Estimated by a model fitted to DFT

compound  functional  work of interfacial separation [J m⁻²]
PbZrO₃(001)/CuCrO₂(1-102) interface  ML-r2SCAN+rVV10  1.8
PrMg(110)/Hf₂Si(001) interface  ML-r2SCAN+rVV10  2.67